Output of a DFT surrogate for materials that may not exist

compound  symmetry  case  method  result
Zr2S4O9  Fm-3, cubic  -  ML-r²SCAN+U shifted to the HSE06 gap  ideal solar conversion efficiency of a 0.5 micron thick PV cell without phonon-assisted absorption 0.4 %
SrAl2Sn2O8  R3m, rhombohedral  temp. 300 K  ML-r2SCAN  median mean free path of heat-carrying phonons 34.6 nm
Y3ScGe2Rh6  Pmmn, orthorhombic  -  ML-r2SCAN  density ρ 8.54 g/cm³
P2Be2Sn  P-3m1, trigonal  -  ML-r2SCAN  stiffness matrix element C44 44.4 GPa
Sc2AuAl  Amm2, orthorhombic  -  ML-r2SCAN  v_t 2.53 km/s
F8HTa4O2Na  P21/c, monoclinic  (001) slab, from the bulk band edges  ML-r²SCAN+rVV10  E_vac − E_CBM 2.66 eV
Ba3SnHg  P4/nmm  -  ML-r2SCAN  interband contribution to ε_2 at 0.5 eV 24.4
Cu2AuGa4  C2/m  -  ML-r2SCAN  first (lowest) plasmon energy 14.0 eV